Values estimated by a neural network (not calculations)

According to ML-DFT-r2SCAN, the cubic Al1 Br1 S1(110) surface (space group P213) has an ionization potential of 7.01 eV.